Estimates, from a fitted model

Columns: ML-estimated Debye temperature θ_D [K]; ML-estimated formation energy [eV per atom]
VPdAs5: 315, -0.29
BaCrVBi2: 162, -0.42
La2Ru5Mo4: 233, -0.05
Bi3Ir4: 186, 0.05
Bi2Br5 (P2_1/m, No. 11): 113, -0.70
VAl0.9Hg0.1Mn2: 463, -0.29
SrGa0.7Al0.3Ge: 275, -0.55
PtSb1.8Sn0.2 (Pnnm, No. 58): 259, -0.49